Rough figures, taken from calculations and perturbed at random

| formula | symmetry | case | functional | remark | result |
|---|---|---|---|---|---|
| wurtzite GaN | P63mc | interstitial H | approximate HSE | - | transition level above valence band (+1/-1) 3.23 eV |
| monoclinic HfO2 | #14 | nitrogen–fluorine defect pair (N_O–F_i) | approximate HSE | N_O–F_i(0) can rearrange into a lower defect; N_O–F_i can rearrange into a lower defect; F_i can rearrange into a lower defect | binding energy (positive if they attract) (N_O(+1) + F_i(-1) → N_O–F_i(0)) 1.28 eV |
| ZrSiO4 | I41/amd | Cu migration by the interstitial mechanism, zircon-type, charge +2, unpaired electrons: 1 | approximate r²SCAN | - | migration barrier (along [0 0 1]) 0.53 eV |
| zinc-blende BN | - | diffusion of interstitial magnesium, charge state +2 | approximate HSE | - | migration barrier (in all three dimensions) 1.15 eV |